However they are worded, all statements below give machine-learned estimates of the named method's results, not calculations or measurements. Some random noise has been added.

With the surrogate HSE functional, the binding energy E<sub>b</sub> (neutral pair from neutral constituents, energy cost of separating the pair) for the (H<sub>i</sub> + Y<sub>Ge</sub>) complex in zinc-blende Si<sub>0.5</sub>Ge<sub>0.5</sub> (ordered alloy) works out to 2.1 eV.
Surrogate r²SCAN | the ScPd2Ga (relaxed from COD 1523491)/Si(100) heterointerface hosting the B-on-Si substitution (remark: an idealized interface) | best-site segregation energy | -0.93 eV
The surrogate HSE functional places the association energy (neutral defects, energy released on pairing) for a substitutional niobium impurity at the zinc site paired with the copper interstitial in zinc telluride ZnTe (F-43m) at about 0.7 eV.
Method: surrogate r²SCAN; property: segregation energy (final minus initial energy as the dopant leaves the semiconductor interior for the best interface site); structure: one Pt atom in an interstitial position in the interfacial region of Ti/SiGe(110) (remark: an idealized interface); value: about -2.6 eV.
System: the dopant-decorated vacancy As3V in diamond cubic Si (Fd-3m) with one Al atom in an interstitial position attached; functional: surrogate HSE; neutral-interstitial binding energy: 5.0 eV.
In the case of the Mo(110)/Mo-terminated CuAl2-type Mo2B(001) boundary decorated with Mg impurities at 1.1e15 cm⁻² (remark: not checked against measurements), the work of separation from surrogate r²SCAN is about 2.8 J/m^2.
The value we adopt for the surrogate r2SCAN+rVV10 relaxed work of separation (impurity left on the energetically preferred surface) of the interface between Ni(111) and rock salt-type ZrN(110) containing 0.59 ML of F (remark: this method has passed no lab check, and failed one on pairs that react) is 0.9 J/m^2.
For an extra Li atom between lattice sites at an interface site in the Pt/Si(100) stack (remark: an idealized interface), we find the surrogate r²SCAN solute segregation energy (energy with the dopant at its preferred interface site less that with it in the semiconductor) to be -1.4 eV.
With exchange and correlation described by surrogate r²SCAN, the dopant segregation energy (positive if the dopant prefers the semiconductor interior to every interface site) for Co at an interstitial site at the interface of Si(111) with an overlayer of Pb (remark: an idealized interface) is -1.22 eV.
